1. amorphous Ti48Nb37Zr15 oxide: ML-r²SCAN+rVV10 (remark: a learned potential made the glass) formation energy -3.2 eV/atom
2. 69.3TiO₂·30.7Bi₂O₃ glass: ML-r²SCAN+rVV10 (remark: a learned potential made the glass) formation energy -2.5 eV/atom
3. amorphous In18Te82: ML-r²SCAN+rVV10 (remark: a learned potential made the glass) formation energy -0.1 eV/atom
4. amorphous Ge52Sb15Se20S13: ML-r²SCAN+rVV10 (remark: a learned potential made the glass) formation energy 0.0 eV/atom
5. amorphous Al41La34Hf25 oxide: ML-r²SCAN+rVV10 (remark: a learned potential made the glass) formation energy -3.6 eV/atom
6. 45.5In₂O₃·37.4SnO₂·17.1La₂O₃ glass: ML-r²SCAN+rVV10 (remark: a learned potential made the glass) formation energy -2.2 eV/atom
7. Ge₃₅P₇Se₂₁S₃₇ glass: ML-r²SCAN+rVV10 (remark: a learned potential made the glass) formation energy -0.2 eV/atom
8. amorphous Sc18S38Se44: ML-r²SCAN+rVV10 (remark: a learned potential made the glass) formation energy -0.5 eV/atom
9. Si₀.₅₅Y₀.₂₆Ca₀.₁₉O₁.₁₆N₀.₃₄₇ glass: ML-r²SCAN+rVV10 (remark: a learned potential made the glass) formation energy -2.9 eV/atom
10. Zr₈Si₉₂ glass (mass density 2.503 g cm⁻³): ML-r²SCAN+rVV10 (remark: a learned potential made the glass) formation energy 0.2 eV/atom
11. 52.7Al₂O₃·47.3HfO₂ glass: ML-r²SCAN+rVV10 (remark: a learned potential made the glass) formation energy -3.4 eV/atom
12. 38.9Ta₂O₅·25ZrO₂·22.2BaO·13.9SiO₂ glass: ML-r²SCAN+rVV10 (remark: a learned potential made the glass) formation energy -3.2 eV/atom
13. W₂₈Zn₉Si₆₃ glass: ML-DFT (r2SCAN) (remark: a learned potential made the glass) formation energy 0.2 eV/atom
14. Ga₃₀As₁₈Sb₁₁Te₄₁ glass: ML-r²SCAN+rVV10 (remark: a learned potential made the glass) formation energy -0.2 eV/atom
15. glassy W₇₄Zn₂₆: ML-DFT (r2SCAN) (remark: a learned potential made the glass) formation energy 0.4 eV/atom
16. As₄₈Te₄₅Se₇ glass: ML-r²SCAN+rVV10 (remark: a learned potential made the glass) formation energy 0.1 eV/atom